According to ML-r2SCAN meta-GGA, SrZrF6 [R-3m] has an energy of formation of -3.92 eV/atom. At the ML-r2SCAN meta-GGA level, amorphous SiO2/HfO2 with an oxide layer of 50% Eu and 50% In (remark: a learned potential made the glass; this method failed a lab check; the HfO2 is largely crystalline) shows a threshold shift of -0.300 V. According to ML-r2SCAN+rVV10, I41/amd Sn(100) on I4/m Ba2CaWO6(112) (remark: this method failed a lab check) has a work of separation of 0.79 J/m². According to ML-r2SCAN meta-GGA, La2Pd3Ag [Pnma] has a phonon-limited resistivity at 300 K of 53 μΩ cm. At the ML-r2SCAN meta-GGA level, RbTh2Se6 [Immm] shows a bulk modulus of 43.6 GPa. According to ML-r2SCAN meta-GGA, ScTa7SnO21 [P6_3] (remark: without LO-TO splitting) has a top optical phonon of 945 cm-1. At the ML model of a dielectric-dependent hybrid + SOC level, PbTiO3/Sr0.5Pb0.5TiO3 on NdScO3(001) (remark: this method failed a lab check) shows an electron barrier from the first layer into the second of 0.10 eV. At the ML-HSE06 hybrid DFT level, In6Te7 [P21/m] shows an energy of formation of -0.39 eV/atom.